We used a machine-learned model to estimate what the named method would give for every value below; these are not calculations or measurements. Some random noise has been added.

With exchange and correlation described by surrogate HSE06, the neutral-pair binding energy (positive when the pair is more stable than its separate neutral parts) for one Sb atom in place of a host Ca atom and substitutional O on the F site on neighbouring sites in CaF2 (Fm-3m) is 6.2 eV.
Note on Zr substituting for C and the Na interstitial side by side in diamond: complex binding energy (sum of the two neutral formation energies minus that of the neutral pair) with surrogate HSE06 is 2.7 eV.
Checked the surrogate HSE06 pair binding strength (energy by which the neutral pair lies below its separate neutral constituents) for a pair of adjacent defects in 3C-SiC comprising a single Cl atom replacing C and Re occupying one Si site and got 2.3 eV.
This section concerns Ba at a site normally held by Y and a vacancy left by a missing Y atom side by side in bixbyite Y2O3, whose binding energy (drop in energy from two distant neutral defects to one neutral pair) in surrogate HSE06 is -1.21 eV.
The short answer is that the surrogate HSE06 neutral-pair binding energy (positive when the pair is more stable than its separate neutral parts) for substitutional As on the S site with the C interstitial as its nearest neighbour in bulk 2H-MoS2 is about 0.61 eV.
For a system consisting of the nearest-neighbour pair of one Ti atom in an interstitial position and a single Mo atom replacing Ca in CaF2, the surrogate HSE06 neutral binding energy (referenced to the two isolated neutral defects, positive if pairing is favoured) is about 3.03 eV.
Our surrogate HSE06 estimate of the binding energy (cost of moving the two defects far apart, all species neutral) for Fe on the Ga sublattice adjacent to a vacant Ga site in zinc-blende GaP is about 0.7 eV.
At the surrogate HSE06 level, the neutral binding energy (referenced to the two isolated neutral defects, positive if pairing is favoured) for rutile SnO2 in which a single O vacancy has captured a single Mo interstitial is 1.7 eV.
Modelling a pair of adjacent defects in SiC (F-43m) comprising the Te_C substitutional defect and Zn at an interstitial site (remark: all defects neutral) with surrogate HSE06, one finds that the defect-defect binding energy is about -0.4 eV.
This section concerns the nearest-neighbour pair of a single Te atom replacing F and Ga on the Ca sublattice in fluorite CaF2 (remark: all defects neutral), whose binding energy in surrogate HSE06 is about 6.1 eV.
Surrogate HSE06 pair binding strength (energy by which the neutral pair lies below its separate neutral constituents) for rutile GeO2 with the P-on-O substitution sitting right next to Na at an interstitial site: 1.68 eV.
For a single Cr interstitial captured by the W vacancy in WSe2 (P63/mmc), we find the surrogate HSE06 neutral binding energy (referenced to the two isolated neutral defects, positive if pairing is favoured) to be 4.5 eV.
At the surrogate HSE06 level, the neutral-pair binding energy for a single Hf interstitial with P at a site normally held by O as its nearest neighbour in In2O3 (Ia-3) is about 1.25 eV.
For interstitial Mn taken up by the Al vacancy in α-Al2O3, we find the surrogate HSE06 neutral complex binding energy to be about 11.19 eV.
